Surrogate-model predictions

| Compound | Method | Remark | W_sep [J m-2] |
|---|---|---|---|
| NbB2 (0001) on a MgF2 (101) substrate | ML-estimated r2SCAN+rVV10 | this method failed a lab check: work of separation | 1.14 |
| interface between Fe (110) and FeB-type TiSi (110) | ML-estimated r2SCAN+rVV10 | this method has passed no lab check, and failed one on pairs that react | 3.53 |
| B6As (10-11) on a ZnTe (110) substrate | ML-estimated r2SCAN+rVV10 | - | 1.45 |
| Ni (100) on a Cu3Au (100) substrate | ML-estimated r2SCAN+rVV10 | - | 3.99 |
| CdCl2 (0001) on a Sr4As2O (001) substrate | ML-estimated r2SCAN+rVV10 | - | 0.27 |
| IrO2 (110) on an In4Sn3O12 (01-1) substrate | ML-estimated r2SCAN+rVV10 | this method failed a lab check: work of separation | 2.07 |
| Ti3AlN (111) on a TiRu (111) substrate | ML-estimated r2SCAN+rVV10 | - | 4.83 |
| interface between Ba (110) and lithium niobate-type LiNbO3 (11−20) | ML-estimated r2SCAN+rVV10 | this method failed a lab check: a work of adhesion's change between two substrates | 1.48 |
| ZrH2 (112) on a LiRhO2 (0001) substrate | ML-estimated r2SCAN+rVV10 | this method failed a lab check: work of separation | 1.62 |
| I4/mmm WSi2(001) on P-3m1 PtSe2(0001) | ML-estimated r2SCAN+rVV10 | - | 0.99 |
| Sb2Te (0001) on an In (001) substrate | ML-estimated r2SCAN+rVV10 | - | 0.5 |
| BaBr2 (100) on a Sr2Si (100) substrate | ML-estimated r2SCAN+rVV10 | - | 0.49 |
| LaH2 (111) on a V3Ge (111) substrate | ML-estimated r2SCAN+rVV10 | - | 2.55 |
| hexagonal NbN (10-10) on a NdB6 (111) substrate | ML-estimated r2SCAN+rVV10 | - | 1.76 |
| LuPd (110) on a Nb2C (100) substrate | ML-estimated r2SCAN+rVV10 | - | 2.98 |
| IrGe4 (0001) on a Sb (0001) substrate | ML-estimated r2SCAN+rVV10 | - | 0.9 |
| Fd-3m ZrW2(110) on Pm-3m YbIn(110) | ML-estimated r2SCAN+rVV10 | - | 3.26 |
| LaZn (110) on a BeO (11-20) substrate | ML-estimated r2SCAN+rVV10 | this method failed a lab check: work of separation | 0.78 |
| α-W (100) on a Li3PO4 (100) substrate | ML-estimated r2SCAN+rVV10 | this method failed a lab check: work of separation | 0.86 |
| HfTe3 (001) on a ZnSe (100) substrate | ML-estimated r2SCAN+rVV10 | this method failed a lab check: work of separation | 0.39 |
| Ir2Si (010) on a Sr3BiN (110) substrate | ML-estimated r2SCAN+rVV10 | this method failed a lab check: work of separation | 1.46 |
| Ti3AlC (100) on an Ir (111) substrate | ML-estimated r2SCAN+rVV10 | - | 5.14 |
| Ti5Si3 (10-10) on a Ni2Si (001) substrate | ML-estimated r2SCAN+rVV10 | - | 4.65 |
| Al (110) on a RhTe (10-10) substrate | ML-estimated r2SCAN+rVV10 | - | 1.67 |